Estimates, from a fitted model

Columns: ML-estimated thermal conductivity λ [W/m·K]; ML-estimated highest optical phonon frequency [cm⁻¹]; ML-estimated atomic volume [Å³]; ML-estimated formation enthalpy [eV/atom]; ML-estimated Young's modulus [GPa]
Cr1 Cs1 K1 Sb1 Se5, 0.57, 304, 30.7, -0.80, 25.7
Al1 K1 Te2, 1.2, 334, 32.5, -0.96, 30.1
P4 Rh2 S13, 6.5, 578, 21.1, -0.38, 43.0
Al5 O12 Sc3, 11, 866, 9.92, -3.64, 296
Ba4 O8 Rh1 Ta1, 1.3, 696, 15.87, -2.86, 136
O1 Pr1 S2 Sb1, 1.7, 494, 21.5, -1.83, 74
B2 K1 O5 Sb1, 2.1, 1292, 13.53, -2.25, 54
Bi2 Br11 Co1 K3, 0.38, 205, 33.6, -1.17, 16.7
Ge1 S4 Zn2, 3.5, 401, 21.1, -0.79, 70
Cd1 O4 Sb2, 1.8, 676, 16.43, -1.44, 47.8
Cs3 Nb1 Te4, 0.67, 246, 46.5, -0.99, 13.3
C1 I3 Rb1, 0.58, 669, 39.0, -0.42, 12.3
LiIH3O3F, 0.9, 2397, 11.44, -1.15, 32.6
Nd₂Si₁.₉Ge₀.₁O₇, 1.5, 1012, 12.84, -3.54, 153
Be0.85Cd0.15O, 10, 971, 8.04, -2.80, 267
S13 Sb4 Tl12, 0.43, 324, 27.4, -0.37, 19.2
F1 Ho3 S10 Si3, 1.2, 638, 21.3, -1.68, 72
CdP, 2.3, 337, 21.5, -0.17, 79
Cu₃NbS₃.₆₇Se₀.₃₃, 3.1, 435, 20.4, -0.70, 64
Al1 As1 F8, 2.6, 889, 13.41, -2.78, 35.3
YCoSb, 2.4, 228, 20.2, -0.76, 136
Cu1 In4 Sn3, 43, 163, 24.9, -0.08, 53
GeSe₀.₉₉S₀.₀₁, 1.8, 239, 22.9, -0.28, 46.8
Sr₀.₂La₀.₀₀₁F₂.₈, 1.4, 967, 16.12, -0.94, 12.7
CsGaO2, 3.1, 734, 18.28, -2.12, 78
Ca1 Ge2 O7 Zr1, 3.4, 911, 13.15, -2.77, 134
Pt1 Rb6 S5, 0.8, 362, 31.8, -1.15, 25.0
Ca1.004Mg0.982Fe0.011Mn0.003C1.98Si0.02O6, 5.5, 1479, 10.60, -2.39, 118
N1 Sb1 Tm1 (F4̄3m), 12, 549, 19.90, -1.14, 94
Bi2 Ca1 Ti4 (I4/mcm), 1.8, 307, 21.7, -0.46, 92
Al1 Ho1 Se3, 1.1, 372, 25.7, -1.59, 55
Be5 Cl1 Cs1 Nb2 O10, 2.6, 1117, 13.68, -2.86, 117